A fitted model's guesses for known or invented materials:

We ran ML-r²SCAN on Cu2FeAu9 [P4/mmm] and found that its elastic constant C13 is 141 GPa.
We ran ML-r²SCAN on NiSc6S5 [C2/m] and found that its elastic constant C13 is 57 GPa.
We ran ML-r²SCAN on Cu7In35Al3Ti22 [P3m1] and found that its elastic constant C13 is 54 GPa.
When IrCo2Y3 [P4/mmm] is calculated with ML-r²SCAN, the elastic constant C13 is 58 GPa.
We ran ML-r²SCAN on PtAgBa6 [P-31c] and found that its elastic constant C13 is 8 GPa.
When AgB4F13 [I-4] is calculated with ML-r²SCAN, the elastic constant C13 is 11 GPa.
We ran ML-r²SCAN on ErWO4Cl [Pmmn] and found that its elastic constant C13 is 49 GPa.
We ran ML-r²SCAN on RuMoSn2Nb12 [C2] and found that its elastic constant C13 is 132 GPa.
When La2Sr3 [R-3m] is calculated with ML-r²SCAN, the elastic constant C13 is 4 GPa.
We ran ML-r²SCAN on Zn3RhCa [I4mm] and found that its elastic constant C13 is 72 GPa.
When Ge2Te2S [Cmc21] is calculated with ML-r2SCAN+rVV10, the elastic constant C13 is 20 GPa.
We ran ML-r²SCAN on CrMo4Ru4 [Fmmm] and found that its elastic constant C13 is 191 GPa.
We ran ML-r²SCAN on ScMo [P4/nmm] and found that its elastic constant C13 is 56 GPa.
When C18H12O6InGa4 [P-1] is calculated with ML-r2SCAN+rVV10, the elastic constant C13 is 13 GPa.
When Sc2Y5Li4Sr7 [Cm] is calculated with ML-r²SCAN, the elastic constant C13 is 10 GPa.
We ran ML-r²SCAN on Cu4Ni2Co [I4/mmm] and found that its elastic constant C13 is 141 GPa.